Surrogate-model predictions

Calculations on hexagonal Sc5Si3(10-10) on cubic KMgF3(110) with ML-estimated r2SCAN+rVV10 (remark: this method failed a lab check: work of separation) yield a work of separation per unit area of 1.32 J/m^2. Calculations on tetragonal CuAu(001) on cubic Pd13Te3(100) with ML-estimated r2SCAN+rVV10 yield a work of separation per unit area of 3.36 J/m^2.